Crystal  Symmetry  Functional  Interband ε_2 at 1.25 eV
Al4MgPd5  P4/mmm  ML-r2SCAN meta-GGA  3.7
Bi3Ta2Te  Immm  ML-r²SCAN+rVV10  23
BiCoFe  Cm  ML-r2SCAN meta-GGA  25
Au3Ca2Ga3O2  R-3m  ML-r2SCAN meta-GGA  18
Al2Pd8Sc3Y3  Cmcm  ML-r2SCAN meta-GGA  23
As6Ca7Cu8Sb8Zn3  Cmm2  ML-r2SCAN meta-GGA  8
Ag2AuMg5Sr4Zn2  Cmmm  ML-r2SCAN meta-GGA  22
SrYbGe2  Pbcm  ML-r2SCAN meta-GGA  10
Au2PdSn6  Immm  ML-r2SCAN meta-GGA  34
Fe6Ge6Ta  P6/mmm  ML-r2SCAN meta-GGA  32
Al2Sc3Zr  P4/mmm  ML-r2SCAN meta-GGA  29
BaNiPdSb2  P4/nmm  ML-r2SCAN meta-GGA  16